* CrHf2CoO8 [No. 148]: ML-r2SCAN+U hole mass 3.3 m0
* Ti5Cr5Ta9CaO30 [No. 1]: ML-r2SCAN+U hole mass 12.0 m0
* C16H14Hf2O4S [No. 2]: ML-r2SCAN+rVV10 hole mass 8.9 m0
* LaAsOS2 [No. 129]: ML-r2SCAN+rVV10 hole mass 0.166 m0